Estimates, from a fitted model

compound | ML-estimated bandgap [electron volts]
AgSnAsS4 | 1.8
Cd0.5Zn0.38Te0.62Se0.5 | 1.4
GePb2Se4 | 1.1
Al0.87In0.13As | 2.2
CaZr(GaO3)2 | 4.9
ZnCd3(SeCl2)2 | 2.8
CoCu2Ge5Bi2Te11 | 0.42
Rb4La4Ge3B6O23 | 5.3
TcH5C7Br2O2 (P21/m) | 2.8
TbCrS3 | 1.2
Ca9LaAl4As8P3 | 1.3
TbV2SbO8 | 1.9
P3IO4 | 3.6
CeKS0.16Se3.84 | 1.5
Zr0.94Y0.06O1.926 | 5.4
Sb3S2NO11 | 4.1
Nd0.3Y0.7InO3 | 3.9
GaP0.69Sb0.31 | 1.7
BaMnSb0.96As0.04F | 1.1
Dy2Sn1.92In0.08S7 | 1.7
Y0.1Al0.9N | 5.1
GaI3O8.98Te0.02 | 3.9
In2FeO3.8Te0.2 | 1.8
Ge0.942Ga0.039Te0.9Se0.1 | 0.71
K2NaScFeBr9 | 2.3
BaCa0.67Cd0.33Al4O8 | 5.7
La0.32Ti1.68O2.28N0.66 | 0.51
PdH8Cl4O4 | 2.5
Tb4AlAsO9 | 4.4
DySr3P3 | 1.3
Zn3.4Cd0.6Se4 | 2.4
Co2SnS5 | 0.8